## β-Al₀.₇₅Ga₁.₂₅O₃/β-Al₂O₃ heterostructure (substrate: β-In₀.₂₅Ga₁.₇₅O₃(010))
an ML model of a dielectric-dependent hybrid + SOC results
remark: this method failed a lab check
electron barrier from the first layer into the second: 1.24 eV

## β-AlIn₀.₂₅Ga₀.₇₅O₃/β-AlIn₀.₅Ga₀.₅O₃ heterostructure (substrate: β-Al₀.₅Ga₁.₅O₃(2̄01))
an ML model of a dielectric-dependent hybrid + SOC results
remark: this method failed a lab check
electron barrier from the first layer into the second: -0.38 eV

## SrTiO3/NaTaO3 on SrTiO3(001)
an ML model of a dielectric-dependent hybrid + SOC results
remark: this method failed a lab check
electron barrier from the first layer into the second: 0.35 eV

## β-Al0.5In0.25Ga1.25O3/β-AlIn0.5Ga0.5O3 on β-Ga2O3(010)
an ML model of a dielectric-dependent hybrid + SOC results
remark: this method failed a lab check
electron barrier from the first layer into the second: -0.19 eV

## PbTiO₃/K₀.₅Ag₀.₅NbO₃ heterostructure (substrate: Ba₀.₅Sr₀.₅Sn₀.₂₅Ge₀.₇₅O₃(001))
an ML model of a dielectric-dependent hybrid + SOC results
remark: this method failed a lab check
electron barrier from the first layer into the second: -0.51 eV

## β-Al₀.₇₅Ga₁.₂₅O₃/β-Al₁.₅Ga₀.₅O₃ heterostructure (substrate: β-Al₁.₂₅In₀.₂₅Ga₀.₅O₃(010))
an ML model of a dielectric-dependent hybrid + SOC results
remark: this method failed a lab check
electron barrier from the first layer into the second: 0.72 eV

## BaZrO₃/BiAl₀.₅Y₀.₅O₃ heterostructure (substrate: Ba₀.₅Ca₀.₅Zr₀.₂₅Hf₀.₇₅O₃(001))
an ML model of a dielectric-dependent hybrid + SOC results
remark: this method failed a lab check
electron barrier from the first layer into the second: -0.97 eV

## La₀.₅Y₀.₅ScO₃/BiGa₀.₅Y₀.₅O₃ heterostructure (substrate: KTaO₃(001))
an ML model of a dielectric-dependent hybrid + SOC results
remark: this method failed a lab check
electron barrier from the first layer into the second: -1.82 eV